ML estimates (not calculations).

Within an ML model of a dielectric-dependent hybrid + SOC, the PbZr$_{0.75}$Sn$_{0.25}$O$_{3}$/Ba$_{0.5}$Sr$_{0.5}$Zr$_{0.75}$Sn$_{0.25}$O$_{3}$ heterojunction on a (001) BaZrO$_{3}$ substrate (remark: this method failed a lab check) is found to have a VBM of PbZr$_{0.75}$Sn$_{0.25}$O$_{3}$ relative to Ba$_{0.5}$Sr$_{0.5}$Zr$_{0.75}$Sn$_{0.25}$O$_{3}$ of 1.02 eV.

NaSr2Cd2Sb3 (space group Pnma) was studied in ML-r2SCAN+rVV10, where its formation energy from the elements equals -0.83 eV per atom.

Within ML-r²SCAN, W3Ta on amorphous Al2O3 with 2 O/nm² between them (remark: a learned potential made the glass; this method failed a lab check) is found to have an EWF of 4.17 eV.

monolayer ZrSe2 on Ti(10-11) was studied in ML-r2SCAN+rVV10, where its work per unit area to rigidly separate the interface equals 2.79 J m⁻².

Within ML-r2SCAN+rVV10 with HSE06 band edges, Fm-3m RbCl(100) on P-4m2 Ga2AsP(112) [zincblende (110)] is found to have a VBM of RbCl relative to Ga$_{2}$AsP of -2.61 eV.

Within ML-HSE06, on the structure from r2SCAN+rVV10, CsErCdF6 (space group P312) is found to have an electronic contribution to the relative permittivity at the HSE06 level of 1.97.

amorphous 51.9Al$_{2}$O$_{3}$-25Ta$_{2}$O$_{5}$-8.3Y$_{2}$O$_{3}$-14.8SiO$_{2}$ (mol%) was studied in an ML model of a learned potential, where its mass density (ρ) equals 4.72 g/cc.

Within ML-r²SCAN, crystalline W3Ir on amorphous ZrO2 (remark: a learned potential made the glass) is found to have an unrelaxed W$_{ad}$ of 3.26 J m⁻².

BaGe$_{2}$B$_{2}$O$_{8}$ (space group P$\bar{1}$) was studied in ML-r²SCAN, where its static ε$_{r}$ equals 8.8.

Ti$_{3}$TaN$_{2}$ (space group P2$_{1}$/m) was studied in ML-r²SCAN, where its formation energy from the elements equals -1.33 eV per atom.

a-Si$_{0.49}$B$_{0.27}$Y$_{0.24}$O$_{0.698}$N$_{0.698}$ was studied in ML-r2SCAN with HSE06's shift (remark: a learned potential made the glass; this method failed a lab check), where its estimated optical band gap (Tauc) equals 4.59 eV.

Within ML-r2SCAN+rVV10, TaAl$_{7}$Cl$_{14}$F$_{12}$ (space group Immm) is found to have a hole eff. mass of 3.8 m0.

the β-Al$_{0.25}$In$_{0.25}$Ga$_{1.5}$O$_{3}$/β-AlGaO$_{3}$ heterojunction on a (010) β-AlGaO$_{3}$ substrate was studied in an ML model of a dielectric-dependent hybrid + SOC (remark: this method failed a lab check), where its CBM of β-AlGaO$_{3}$ relative to β-Al$_{0.25}$In$_{0.25}$Ga$_{1.5}$O$_{3}$ equals 1.22 eV.

Within ML-r²SCAN, Ta$_{14}$Cu$_{2}$S$_{17}$ (space group Fmmm) is found to have an estimated band gap of 0.00 eV.

Within ML-r2SCAN+rVV10 with HSE06 band edges, Fm-3m GeTe(110) on R-3m SrZrN2(10-14) is found to have a VBM of GeTe relative to SrZrN$_{2}$ of 1.00 eV.

Within ML-r²SCAN, BaMo on amorphous ZrO2 (remark: a learned potential made the glass) is found to have an unrelaxed W$_{ad}$ of 2.66 J m⁻².